{"compound": "Al0.6875Ga0.3125Sb/In0.625Ga0.375As0.75Sb0.25 heterojunction grown on Al0.5625Ga0.4375Sb(001)", "method": "ML-HSE06+SOC", "remark": "this method failed a lab check", "electron barrier from the first layer into the second [eV]": -1.29}
{"compound": "Hg0.125Mg0.875S0.75Te0.25/AlAs0.4375P0.3125Sb0.25 heterojunction grown on GaAs(001)", "method": "ML-HSE06+SOC", "remark": "this method failed a lab check", "electron barrier from the first layer into the second [eV]": 0.15}
{"compound": "In0.625Al0.375As0.4375P0.5625/InP heterojunction grown on In0.625Al0.375As(001)", "method": "ML-HSE06+SOC", "remark": "this method failed a lab check", "electron barrier from the first layer into the second [eV]": -0.28}
{"compound": "In0.5Al0.5As/In0.375Ga0.625Sb heterojunction grown on GaAs0.125Sb0.875(110)", "method": "ML-HSE06+SOC", "remark": "this method failed a lab check", "electron barrier from the first layer into the second [eV]": 0.43}